Rough figures, taken from calculations and perturbed at random

## monoclinic HfO2 [P21/c], Mg on Hf's site next to a vacancy of O
approximate HSE results
binding energy (positive if they attract) (Mg_Hf(-2) + v_O(+1) → Mg_Hf–v_O(-1)): 0.31 eV